Estimates, from a fitted model

Columns: ML-estimated bandgap [electron volts]; ML-estimated fusion temperature [K]; ML-estimated Debye temperature [K]; ML-estimated highest zone-centre phonon frequency [cm⁻¹]
Rb0.92Ag0.08GaSe2: 2.26 1028 169 288
CsZnHfS3 (Cmcm, No. 63): 2.41 1451 204 372
DyAgS2: 2.45 1472 224 288
Pd0.06Pb0.94Cl2: 3.09 767 150 252
SnSe1.8S0.2: 1.24 904 186 295
RbAgSnTe3 (P21/m, No. 11): 0.76 822 131 188
ZnGa0.85Fe0.15O2: 3.16 1774 428 656
Ce6In1.4Al0.6TeS14: 2.09 1625 264 411
LiPrPdSe3: 0.97 1304 223 292
K3Sb0.8V0.2S4: 2.29 885 187 424
Rb4SiTe4: 2.26 909 122 355
Mg6In9As3P10: 1.47 1301 291 355
CrAl2(PbO2)6: 2.23 1144 227 924
Ge0.08Si0.92O2: 7.89 1391 558 1188
Ca0.999Eu0.001ClI: 6.33 1032 167 245
DyMnClO4: 2.20 1488 346 856
MgSr(MoO4)2: 4.36 1497 366 939
Ag0.4Li1.6In2SiSe6: 2.27 1088 212 472
YbBr2.25Cl0.75: 3.46 984 143 239
Sr3BiS3Br3: 1.97 1214 200 284
NaGa0.6Al0.4S2: 3.69 1148 278 465
NdFeSSeO: 1.13 1532 266 496
Cs0.2Na0.8TaSO6 (Fd-3m, No. 227): 4.17 1339 351 1281
Lu2Se3: 2.41 2003 216 199
Fe2GeSe4: 0.58 1104 217 303
CsErZnS3: 3.33 1575 221 344
Mn2SnS6: 1.47 1107 299 372
B2.11Bi0.89CdO6Rb: 3.18 1213 293 1234
GeTe0.9Se0.1: 0.65 849 214 167
K2Sb3.6Bi0.4S7 (C2/c): 1.67 807 185 342
Zn0.99Co0.01Se (P63mc): 2.80 1730 271 232
TlHgInSe3: 1.51 841 133 229